Compound & Space group & Functional & Result \\
\hline
GeAs2O6 & P-31m & ML-HSE06, on the structure from r2SCAN & electronic permittivity in HSE06 4.3 \\
NbAlGe6Mo4O28 & P3m1 & ML-r2SCAN and r2SCAN+rVV10 & electronic permittivity 3.8 \\
Fr2MgFe(CN)6 & Fm-3m & ML-r2SCAN & electronic permittivity 2.9 \\
Sr2SiO4 (distrontium silicate) & R-3 & ML-HSE06 & electronic permittivity 2.7 \\
BaNiIrO6 & P-31c & ML-HSE06 & electronic permittivity 6.8 \\
LiRh(SO4)2 & C2/m & ML-r2SCAN & electronic permittivity 3.5 \\
BaCuFeO3 & P2/c & ML-r2SCAN+U and HSE06 & electronic permittivity 4.4 \\
Zn2Te3O8 & C2/c & ML-HSE06 & electronic permittivity 3.9 \\
CsBrF6 & R-3 & ML-HSE06 & electronic permittivity 2.4 \\
NiCO3 (nickel(II) carbonate) & R-3 & ML-HSE06 & electronic permittivity 3.4 \\
PbGaF7 & P2/m & ML-HSE06 & electronic permittivity 2.5 \\
Mn2Mo3O8 & P63mc & ML-r2SCAN+U and HSE06 & electronic permittivity 5.9 \\